Estimated by a model fitted to DFT

| Crystal | Symmetry | Case | Functional | Remark | Transition level below conduction band (+3/+1) [eV] |
|---|---|---|---|---|---|
| monoclinic HfO2 | P21/c | Ca on Hf's site next to interstitial vanadium (V, which isn't a vacancy) | estimated HSE | shallow levels aren't counted | 5.27 |